Properties predicted by machine learning for known or invented materials

* Al6Pt2F3Se (C2/m, no. 12): ML-r²SCAN+rVV10 absorption cross section per unit volume of a small sphere in water from 400 to 700 nm 21.5 μm²/μm³
* LaYScTe3 (P21/m): ML-r²SCAN+rVV10 absorption cross section per unit volume of a small sphere in water from 400 to 700 nm 12.4 μm²/μm³
* CuSbAsPd (P4/nmm, no. 129): ML-r2SCAN absorption cross section per unit volume of a small sphere in water from 400 to 700 nm 17.9 μm²/μm³
* W3Sb2 (Pnma, no. 62): ML-r2SCAN absorption cross section per unit volume of a small sphere in water from 400 to 700 nm 10.1 μm²/μm³
* TiV2Ir (F-43m): ML-r2SCAN absorption cross section per unit volume of a small sphere in water from 400 to 700 nm 9.5 μm²/μm³
* Co6ZnGa5 (Cmmm, no. 65): ML-r2SCAN absorption cross section per unit volume of a small sphere in water from 400 to 700 nm 17.6 μm²/μm³
* Mg6Al2P3Se16 (Imma, no. 74): ML-r²SCAN+rVV10 absorption cross section per unit volume of a small sphere in water from 400 to 700 nm 3.39 μm²/μm³
* CaAu4P (Cmcm, no. 63): ML-r2SCAN absorption cross section per unit volume of a small sphere in water from 400 to 700 nm 20.0 μm²/μm³
* TiNi4Sn2 (P42/mnm, no. 136): ML-r2SCAN absorption cross section per unit volume of a small sphere in water from 400 to 700 nm 16.4 μm²/μm³
* In2Zn17 (Im-3m, no. 229): ML-r2SCAN absorption cross section per unit volume of a small sphere in water from 400 to 700 nm 4.40 μm²/μm³
* Ta6V2InSi3N4 (P-4m2, no. 115): ML-r2SCAN absorption cross section per unit volume of a small sphere in water from 400 to 700 nm 13.3 μm²/μm³
* Ta2Zn2PIr (C2/m, no. 12): ML-r2SCAN absorption cross section per unit volume of a small sphere in water from 400 to 700 nm 11.4 μm²/μm³
* Mg2Tl5SnB2 (P4/mbm, no. 127): ML-r2SCAN absorption cross section per unit volume of a small sphere in water from 400 to 700 nm 11.2 μm²/μm³
* La6O2SeS3 (C2/m, no. 12): ML-r²SCAN+rVV10 absorption cross section per unit volume of a small sphere in water from 400 to 700 nm 37.6 μm²/μm³
* Hf5Y4 (I4/m, no. 87): ML-r2SCAN absorption cross section per unit volume of a small sphere in water from 400 to 700 nm 17.7 μm²/μm³
* Ba8Ca28Zn12Ag7 (Imma): ML-r2SCAN absorption cross section per unit volume of a small sphere in water from 400 to 700 nm 48.8 μm²/μm³
* Al8Cu2Ag2Bi (P-3m1): ML-r2SCAN absorption cross section per unit volume of a small sphere in water from 400 to 700 nm 8.73 μm²/μm³
* WRh2Pd (Ama2): ML-r2SCAN absorption cross section per unit volume of a small sphere in water from 400 to 700 nm 6.37 μm²/μm³
* Fe3Cu6Ni6Rh (P4/mmm, no. 123): ML-r2SCAN absorption cross section per unit volume of a small sphere in water from 400 to 700 nm 14.8 μm²/μm³
* LaGe2Zn2C (P4/mmm, no. 123): ML-r2SCAN absorption cross section per unit volume of a small sphere in water from 400 to 700 nm 13.2 μm²/μm³
* InLa11 (I41/amd, no. 141): ML-r2SCAN absorption cross section per unit volume of a small sphere in water from 400 to 700 nm 14.0 μm²/μm³
* Zr4Ru3Zn (Pmmm, no. 47): ML-r2SCAN absorption cross section per unit volume of a small sphere in water from 400 to 700 nm 11.8 μm²/μm³
* Ga3Fe4CoNi5Ir2 (P4/mmm, no. 123): ML-r2SCAN absorption cross section per unit volume of a small sphere in water from 400 to 700 nm 13.3 μm²/μm³
* Zr2TaPd (P4/mmm, no. 123): ML-r2SCAN absorption cross section per unit volume of a small sphere in water from 400 to 700 nm 16.1 μm²/μm³